Q: What does ML-r²SCAN shifted to the HSE06 gap give for Tb2Cu(MoO4)2(OH)4 (P21/c) (remark: 4f levels left out)?
A: The estimated absorption onset relative to the band gap is 0.150 eV.

Task: estimate the ML-r²SCAN+rVV10 shifted to the HSE06 gap result for B24H20AlCl4P (I-4).
Answer: estimated absorption onset relative to the band gap 0.104 eV

Task: estimate the ML-r²SCAN shifted to the HSE06 gap result for B4 K2 O7 (No. 2).
Answer: estimated absorption onset relative to the band gap 0.644 eV

Q: What does ML-r²SCAN+rVV10 shifted to the HSE06 gap give for Cs1 F1 Se2 Th1 (No. 11)?
A: The estimated absorption onset relative to the band gap is 0.214 eV.

Q: What does ML-r²SCAN shifted to the HSE06 gap give for In1 Na1 S3 Zn1 (No. 160)?
A: The estimated absorption onset relative to the band gap is 0.125 eV.

Q: What does ML-r²SCAN shifted to the HSE06 gap give for Fr1 O3 Rb1 Ti1 (No. 15)?
A: The estimated absorption onset relative to the band gap is 0.150 eV.

Q: What does ML-r²SCAN shifted to the HSE06 gap give for Li1 N1 O3 (No. 12)?
A: The estimated absorption onset relative to the band gap is 0.352 eV.

Q: What does ML-r²SCAN shifted to the HSE06 gap give for Ca4 Mg1 S5 (No. 87)?
A: The estimated absorption onset relative to the band gap is 0.676 eV.

Task: estimate the ML-r²SCAN shifted to the HSE06 gap result for Ag1 As3 O8 (No. 11).
Answer: estimated absorption onset relative to the band gap 0.599 eV

Q: What does ML-r²SCAN+rVV10 shifted to the HSE06 gap give for C13H15Cl2NO (No. 4)?
A: The estimated absorption onset relative to the band gap is 0.051 eV.

Q: What does ML-r²SCAN+rVV10 shifted to the HSE06 gap give for Ag1 Ce1 Cu1 S3 (No. 188)?
A: The estimated absorption onset relative to the band gap is 0.154 eV.

Q: What does ML-r²SCAN shifted to the HSE06 gap give for Si3TcBr3F (C2)?
A: The estimated absorption onset relative to the band gap is 0.134 eV.

Task: estimate the ML-r²SCAN+rVV10 shifted to the HSE06 gap result for Al1 Ga1 Se3 (No. 9).
Answer: estimated absorption onset relative to the band gap 0.202 eV

Q: What does ML-r²SCAN+U shifted to the HSE06 gap give for Mn1 O5 Ra3 (No. 140)?
A: The estimated absorption onset relative to the band gap is 0.099 eV.

Q: What does ML-r²SCAN shifted to the HSE06 gap give for Ba4 O6 Zr1 (No. 167)?
A: The estimated absorption onset relative to the band gap is 0.151 eV.

Q: What does ML-r²SCAN+rVV10 shifted to the HSE06 gap give for AuTeI (P21/c)?
A: The estimated absorption onset relative to the band gap is 0.209 eV.